* CsK<sub>2</sub>Cu<sub>3</sub>P<sub>2</sub> (R-3m): ML-HSE predicted energy gap 1.89 eV
* AgInZnSe<sub>3</sub> (Cmcm): ML-DD-RSH-CAM with spin-orbit coupling predicted energy gap 1.00 eV